Estimates for ideal, clean interfaces

Q: What does ML-estimated r2SCAN+rVV10 give for orthorhombic IrSi(101) grown on cubic LaCd(111)?
A: The work of separation is 2.76 J m-2.